Neural-network predictions for real and hypothetical materials (not first-principles results):

At the ML-DFT-r2SCAN level, the (100) surface plane of CuNiGe2Al2 in #99 shows a surface formation energy of 1.3 J m⁻².
At the ML-r²SCAN+rVV10 level, Be (0001)/Li3PO4 (010) (remark: this method failed a lab check) shows a work of separation W_sep of 0.4 J m⁻².